Predictions of a model fitted to DFT (not first-principles results)

Calculations on PdMnFe2O6 (#146) with ML-r2SCAN+U yield a logarithmic volume derivative of the magnetic moment of 0.24. Calculations on FeYbSiO5 (#2) with ML-DFT (r2SCAN) yield a logarithmic volume derivative of the magnetic moment of 0.11. With ML-DFT (r2SCAN), we obtain for Rh4Ni5Ga5NbY (#139) a logarithmic volume derivative of the magnetic moment of 3.78. Calculations on CuRuTaO6 (Pc) with ML-r2SCAN+U yield a logarithmic volume derivative of the magnetic moment of 0.35. Calculations on Ga3Co2Ca3 (#12) with ML-DFT (r2SCAN) yield a logarithmic volume derivative of the magnetic moment of 1.26. Calculations on Mo2CrSrP2O12 (#1) with ML-r2SCAN+U yield a logarithmic volume derivative of the magnetic moment of 0.15. Calculations on AuCu4Al5La8 (#139) with ML-DFT (r2SCAN) yield a logarithmic volume derivative of the magnetic moment of 2.79. With ML-DFT (r2SCAN), we obtain for La2CoIn (P4/mmm) a logarithmic volume derivative of the magnetic moment of 0.80. Calculations on Cr3Ti4NdSb13 (#204) with ML-DFT (r2SCAN) (remark: 4f moments left out) yield a logarithmic volume derivative of the magnetic moment of 1.40. Calculations on MgCoNi2N (P4/mmm) with ML-DFT (r2SCAN) yield a logarithmic volume derivative of the magnetic moment of 1.13. With ML-DFT (r2SCAN), we obtain for Ag3GeCu8 (#21) a logarithmic volume derivative of the magnetic moment of 1.64. With ML-r2SCAN+U, we obtain for TiMnSc2O6 (#14) a logarithmic volume derivative of the magnetic moment of 0.09.